Estimates from a network trained on simulations for possibly hypothetical materials (not simulated directly)

CoGaS3 (Pnma, #62) was studied in ML-r²SCAN+SOC, where its valence-band spin-splitting energy equals 0.0 meV.